Neural-network predictions for real and hypothetical materials:

Calculations on a (203̄)-oriented Sr₃Ag₃Ga surface [C2/m] with ML-r²SCAN yield a surface energy of 0.57 J/m2.
With ML-r²SCAN, we obtain for C₁₂H₁₄N₄NiO₆ [P1̄] a shear modulus of 9.9 GPa.